* CdMg4S5 [I-4]: ML-HSE06 with spin-orbit coupling where it matters, averaged at 300 K, over all directions direction-averaged hole mass from HSE06 1.68 m0
* Sb2F7 [P21/m]: ML-DFT-r2SCAN mh 3.4 m0
* Sb2As2HN5 [P2]: ML-r2SCAN+rVV10 mh 1.14 m0
* IrO9Pa2Rb3 [P-3m1]: ML-DFT-r2SCAN mh 3.6 m0
* C19H13Br2W3O2 [C2/c]: ML-r2SCAN+rVV10 mh 9.2 m0
* Cs3F5OV [Cc]: ML-r2SCAN+U mh 45 m0
* CeCl6NaTl [P-31c]: ML-r2SCAN+rVV10 mh 1.56 m0
* Se4V2Y [C2/m]: ML-DFT-r2SCAN mh 1.76 m0
* MgSe [P63/m]: ML-r2SCAN+rVV10 mh 1.97 m0
* N28H18Cl6 [P-1]: ML-r2SCAN+rVV10 mh 9.6 m0
* As4BeCdSn2 [P-1]: ML-DFT-r2SCAN mh 0.33 m0
* Ge2MgMnO7Sr [C2/c]: ML-r2SCAN+U mh 12.2 m0
* C10H12Ag2N2O6S8 [P21/c]: ML-r2SCAN+rVV10 mh 4.0 m0
* Sr2BO3F [P4/nmm]: ML-DFT-r2SCAN mh 1.78 m0
* Ca4Cr3S15Sn2 [I-4]: ML-r2SCAN+U mh 6.2 m0
* C6H10Cl4SbN8 [P21/c]: ML-r2SCAN+rVV10 mh 7.8 m0